According to an ML model of the study of adsorption in HSE06+D4 (starting from r2SCAN's structures), the (101) face of AuMgGe (space group Pnma, No. 62) has a H₂O adsorption energy (HSE06+D4) of -0.89 eV. At the ML-RPBE level, the (10-14) surface of Nd2GeTe (space group R-3m) shows an energy of adsorption of CO (GGA-RPBE) of -0.67 eV. According to ML-RPBE, the (11-20) face of Hg₂Cd₇ (space group P-3m1, No. 164) has a RPBE adsorption energy of H of 0.60 eV. According to ML-RPBE, the (112) face of Ru₃Re₂Ta₄Mg₂ (space group I4/mmm, No. 139) has a RPBE adsorption energy of O of -2.11 eV. At the ML-RPBE level, the (100) face of La₄GeAs₂ (space group I-42d, No. 122) shows a RPBE adsorption energy of H of -0.71 eV. According to ML-RPBE, the (110) surface of ScMn2PdRh6N3 (space group I23) has an energy of adsorption of OH (GGA-RPBE) of -0.61 eV. According to ML-BEEF-vdW, on RPBE's structures, the (110) face of Heusler AlCu₂Sc has an E_ads(N) from BEEF-vdW of -1.93 eV. According to ML-DFT-r2SCAN, the (010) face of Fe₈Be₄BaSi₃ (space group P2₁/m, No. 11) has a r2SCAN-calculated oxygen adsorption energy ΔE_O of -1.87 eV. According to ML-RPBE, the (001) face of BiTi₃Te (space group P2₁/m, No. 11) has a RPBE adsorption energy of C of 1.93 eV. According to ML-RPBE, the (20-1) surface of Hf2Sb3Te (space group Cm) has an energy of adsorption of CO (GGA-RPBE) of -0.87 eV. At the ML model of the study of adsorption in HSE06+D4 (starting from r2SCAN's structures) level, the (100) face of Zr₅Sb₂Au₂ (space group Cmce, No. 64) shows an OH adsorption energy (HSE06+D4) of -2.02 eV. At the ML-RPBE level, the (10-10) face of Cu₄Nb₃Te₆Se₂ (space group P6₃mc, No. 186) shows a RPBE adsorption energy of H of -0.20 eV. According to ML-DFT-r2SCAN, the (110) surface of Nb9Tl4Mo9Pb2 (space group P4/mmm) has an energy of adsorption of NH₃ (r²SCAN meta-GGA) of -1.10 eV. According to an ML model of the study of adsorption in HSE06 (starting from r2SCAN's structures), the (4-3-11) face of Cu₁₂Nb (space group R-3, No. 148) has a DFT-HSE06 adsorption energy of atomic chlorine of -1.87 eV. At the ML model of the study of adsorption in HSE06 (starting from r2SCAN's structures) level, the (110) surface of Fe2RuSi (space group F-43m) shows an adsorption energy E_ads of H₂O calculated with the HSE06 hybrid functional of -0.57 eV. According to ML-RPBE, the (100) face of PtLaGe₃ (space group I4mm, No. 107) has a RPBE adsorption energy of N of 0.11 eV. According to an ML model of the study of adsorption in HSE06 (starting from r2SCAN+rVV10's structures), the (041) face of PtCaGe₂ (space group Cmcm, No. 63) has an adsorption energy E_ads of CO calculated with the HSE06 hybrid functional of -0.70 eV. According to ML-RPBE, the (0001) face of Al₄V₁₀Mg₂C₅ (space group P-3m1, No. 164) has a RPBE adsorption energy of S of -1.56 eV. At the ML model of the study of adsorption in HSE06+D4 (starting from r2SCAN's structures) level, the (101) face of UPaKO₆ (space group Imma, No. 74) shows a CO adsorption energy (HSE06+D4) of -0.55 eV. At the ML model of the study of adsorption in HSE06 (starting from r2SCAN's structures) level, the (114) surface of Y2VO4(PO4) (space group I-4m2) shows a DFT-HSE06 adsorption energy of atomic hydrogen of -0.41 eV. According to an ML model of the study of adsorption in HSE06 (starting from r2SCAN's structures), the (110) face of SnTi₂Zr₂MgO₁₀ (space group Cmcm, No. 63) has a DFT-HSE06 adsorption energy of atomic fluorine of 0.09 eV. According to an ML model of the study of adsorption in HSE06 (starting from r2SCAN's structures), the (11-21) surface of NbN (space group P-62m) has a DFT-HSE06 adsorption energy of atomic fluorine of -2.09 eV. According to ML-BEEF-vdW, on RPBE's structures, the (111) face of Zn₃Co₂La (space group Pmma, No. 51) has an OOH adsorption energy (BEEF-vdW) of 2.00 eV. According to ML-RPBE, the (210) surface of Ni17Pt10 (space group P-43m) has a RPBE adsorption energy of H of -0.42 eV. At the ML-DFT-r2SCAN level, the (100) surface of Mg4Pd5Sb4 (space group P-4m2) shows a r2SCAN-calculated carbon adsorption energy ΔE_C of 3.84 eV. According to ML-RPBE, the (110) face of InP (space group F-43m, No. 216) has a RPBE adsorption energy of H of 0.45 eV. According to ML-DFT-r2SCAN, the (100) face of Rh₂Pd₂CsS₈ (space group P4₂/m, No. 84) has an energy of adsorption of NH₂ (r²SCAN meta-GGA) of 0.08 eV. According to ML-DFT-r2SCAN, the (10-12) face of AlPdCe (space group P6₃/mmc, No. 194) has an energy of adsorption of CO (r²SCAN meta-GGA) of -1.74 eV. At the ML-RPBE level, the (100) surface of CaNi6P2 (space group P4/mmm) shows a RPBE adsorption energy of O of -0.85 eV. At the ML-RPBE level, the (010) surface of V2Zn14In2Sn2Pt (space group Cmce) shows an energy of adsorption of CO (GGA-RPBE) of -0.39 eV. According to ML-BEEF-vdW, on RPBE's structures, the (10-11) surface of Fe3Co2NiSi2 (space group R3m) has an E_ads(O) from BEEF-vdW of -0.54 eV. At the ML model of the study of adsorption in HSE06 (starting from r2SCAN's structures) level, the (0001) face of Zr (space group P6₃/mmc, No. 194) shows a DFT-HSE06 adsorption energy of atomic oxygen of -3.43 eV.